NiPdP2S6 [C2] by ML-r2SCAN+rVV10 → average electron effective mass 2.50 m_e
Mn [Im-3m], dilute Sn solute by ML-r2SCAN → ΔH_sol (elemental solute reference) 0.02 eV
BeSi3 on amorphous Al2O3 by ML-r2SCAN (remark: a learned potential made the glass) → unrelaxed W_sep 2.14 J/m²
barium stannate/lanthanum scandate (substrate: KTaO3(001)) by an ML model of a dielectric-dependent hybrid with spin–orbit coupling (remark: this method failed a lab check) → electron barrier from BaSnO3 into LaScO3 3.24 eV